AuSiNS [Pca2_1] was studied in ML-HSE06 hybrid DFT, where its estimated electronic band gap equals 2.03 eV.
Within ML-HSE06 hybrid DFT, Al2Sr3O6 [P63/mcm] is found to have an estimated electronic band gap of 4.33 eV.
Within ML-HSE06 hybrid DFT, Mg14CoNi [Amm2] is found to have an estimated electronic band gap of 0.00 eV.
Within ML-HSE06 hybrid DFT, KNa2AlIn2Te6 [I-42d] is found to have an estimated electronic band gap of 2.22 eV.
Within ML-HSE06 hybrid DFT, Ra3Ca3Ge2Te6S2 [C2] is found to have an estimated electronic band gap of 2.02 eV.
SrLaBi2S6 [P2_1/c] was studied in ML-HSE06 hybrid DFT, where its estimated electronic band gap equals 1.27 eV.
Pr3Tl5 [Cmcm] was studied in ML-HSE06 hybrid DFT (remark: 4f levels left out), where its estimated electronic band gap equals 0.00 eV.
Within ML-HSE06 hybrid DFT, Na2Pb3CeS6 [C2/m] is found to have an estimated electronic band gap of 1.58 eV.
Within ML-HSE06 hybrid DFT, K2UCl6 [P2_1/c] is found to have an estimated electronic band gap of 3.31 eV.
Ag2ScGaSe2S2 [P1] was studied in ML-HSE06 with spin-orbit coupling, where its estimated electronic band gap equals 2.38 eV.
Fr2NaAmCl6 [C2/m] was studied in ML-HSE06 hybrid DFT, where its estimated electronic band gap equals 3.08 eV.
Within ML-G0W0 with spin-orbit coupling, VOP [I2_12_12_1] is found to have an estimated electronic band gap of 0.46 eV.